Estimated by a model fitted to DFT

surrogate r2SCAN+rVV10 predicts that P-62m TaN(10-10) on Fm-3m SrCl2(110) (remark: this method failed a lab check: work of separation) has a work per unit area to separate the interface into two free surfaces of 1.02 J/m^2. surrogate r2SCAN+rVV10 predicts that antifluorite Rh2P(110) on a cubic GaSb(110) substrate (remark: this method failed a lab check: work of separation) has a work per unit area to separate the interface into two free surfaces of 1.86 J/m^2. surrogate r2SCAN+rVV10 predicts that hexagonal MnSb(10-10) on a delafossite PtCoO2(01-12) substrate has a work per unit area to separate the interface into two free surfaces of 1.79 J/m^2. surrogate r2SCAN+rVV10 predicts that orthorhombic V3B4(001) on a cubic LaSb(100) substrate has a work per unit area to separate the interface into two free surfaces of 2.27 J/m^2. surrogate r2SCAN+rVV10 gives Cu(111) on a B-terminated aluminium diboride-structured AlB2(0001) substrate (remark: this method has passed no lab check, and failed one on pairs that react) a reversible work per unit area to separate the interface into two free surfaces of 3.16 J/m^2. surrogate r2SCAN+rVV10 predicts that P63/mmc Zr2InN(0001) on I4/mmm Ca4As2O(001) (remark: this method failed a lab check: work of separation) has a work per unit area to separate the interface into two free surfaces of 1.36 J/m^2. surrogate r2SCAN+rVV10 predicts that Cmcm ZrTe5(010) on I4/mmm Th2N2Te(101) (remark: this method failed a lab check: work of separation) has a work per unit area to separate the interface into two free surfaces of 0.52 J/m^2. surrogate r2SCAN+rVV10 predicts that In(101) on a X2 oxyorthosilicate-structured Y2SiO5(001) substrate (remark: this method failed a lab check: a work of adhesion's change between two substrates) has a reversible work per unit area to separate the interface into two free surfaces of 0.76 J/m^2.